Machine-learned estimates follow: all values approximate what the named method would give, and none is a calculation or measurement. Some random noise has been added.

We report the estimated HSE06 binding energy (separated minus paired, all defects neutral) for a single Cl interstitial and interstitial Ta on neighbouring sites in litharge-type SnO as 0.8 eV.
Checked the estimated HSE06 pair binding strength (energy by which the neutral pair lies below its separate neutral constituents) for a pair of adjacent defects in zinc-blende GaSb comprising the F interstitial and S at an interstitial site and got about 1.2 eV.
Estimated HSE06 predicts the pair binding energy (energy of the isolated neutral defects minus that of the neutral pair) for one Co atom in an interstitial position adjacent to substitutional Te on the O site in Cu2O (Pn-3m) to be 0.5 eV.
Estimated pair stabilization energy (energy saved by combining two neutral defects into a neutral complex) for the As-on-P substitution and one O atom in place of a host P atom in adjacent positions in the zinc-blende GaP lattice (estimated HSE06): 0.39 eV.
